Compound; Symmetry; Theory; Longitudinal elastic wave velocity (v_l) [km s⁻¹]
rhenium silver palladium antimonide (ReAgPd2Sb2); No. 115; ML-DFT-r2SCAN; 3.98
ordered Sr0.5Ca0.5CuSi; No. 164; ML-DFT-r2SCAN; 5.14
U-Co-Al compound UCo2Al3; No. 191; ML-DFT-r2SCAN; 5.62
TbMoNb3; I4mm; ML-DFT-r2SCAN; 4.47
CuC4Li10H10Cl2; No. 2; ML-r2SCAN+rVV10; 5.14
RbNb3O6(TeO3)2; No. 57; ML-DFT-r2SCAN; 4.90
Mg-Ga compound Mg4Ga5; No. 12; ML-DFT-r2SCAN; 4.44
samarium zinc gold nitride (Sm15Zn2Au3N5); No. 75; ML-DFT-r2SCAN; 3.88
Sb2PtAs2; No. 12; ML-r2SCAN+rVV10; 4.12
sodium uranium vanadium oxide (NaUVO6); No. 14; ML-DFT-r2SCAN; 3.73
SrSnTeSe; No. 25; ML-r2SCAN+rVV10; 3.53
cobalt nickel iridium nitride (CoNi15Ir3N3); No. 216; ML-DFT-r2SCAN; 5.72
W-Ru compound WRu5; No. 65; ML-DFT-r2SCAN; 6.51
Cu4Al3; P6/mmm; ML-DFT-r2SCAN; 6.01
ZnRhP; Pnma; ML-DFT-r2SCAN; 5.35
telluropalladinite (Pd9Te4); -; ML-DFT-r2SCAN; 3.89
Ta-Cr-Au compound Ta5Cr4Au; No. 123; ML-DFT-r2SCAN; 4.51
CaScIrAg; Amm2; ML-DFT-r2SCAN; 3.91
rhodium iridium sulfide (Rh5IrS8); No. 216; ML-DFT-r2SCAN; 5.44
Ba-Cu-Zn compound BaCu4Zn; No. 216; ML-DFT-r2SCAN; 3.61
yttrium tin platinum oxide (Y6Sn2Pt2O17); No. 4; ML-DFT-r2SCAN; 6.19
La14YCo9Ni3B4; No. 99; ML-DFT-r2SCAN; 3.63
Ti-V compound Ti3V; No. 59; ML-DFT-r2SCAN; 5.87
lithium cadmium oxide (Li6CdO4); No. 186; ML-DFT-r2SCAN; 6.65